Approximate values from a learned model for possibly hypothetical materials:

ML-DFT-r2SCAN predicts that orthorhombic SrNdB4Pt5 [Cccm] has a bulk elastic modulus of 170 GPa.
ML-DFT-r2SCAN predicts that Sc3Co2Si7 [Cmmm] has a bulk elastic modulus of 132 GPa.